Q: What does ML-r2SCAN+rVV10 give for UH2Br2 [P21/c]?
A: The m_h is 21.3 mₑ.

Task: estimate the ML-r2SCAN+rVV10 result for C12H18Cl2N2PdS [P-1].
Answer: m_h 15.3 mₑ

Task: estimate the ML-r2SCAN+U result for Co3NpF8 [I4/mmm].
Answer: m_h 27.7 mₑ

Q: What does ML-r2SCAN+rVV10 give for C15H12F2O2 [P-1]?
A: The m_h is 10.1 mₑ.

Task: estimate the ML-r2SCAN result for MgGaON [Pca21].
Answer: m_h 1.70 mₑ

Q: What does ML-r2SCAN+U give for SrCu2(P2O7)2 [P-1]?
A: The m_h is 6.8 mₑ.

Q: What does ML-r2SCAN+rVV10 give for Cs2CaI2Cl2 [I4/mmm]?
A: The m_h is 2.73 mₑ.

Q: What does ML-r2SCAN give for NaVO3 [Pbcm]?
A: The m_h is 4.9 mₑ.

Task: estimate the ML-r2SCAN result for LiAgS [Cmme].
Answer: m_h 0.63 mₑ

Task: estimate the ML-r2SCAN, averaged at 300 K, over all directions result for Al2Se5 [C2/c].
Answer: direction-averaged hole mass 1.43 mₑ

Task: estimate the ML-r2SCAN+rVV10 result for Cs2AsS3 [P21/c].
Answer: m_h 6.1 mₑ

Task: estimate the ML-r2SCAN+U result for TlGeF6 [R-3].
Answer: m_h 7.1 mₑ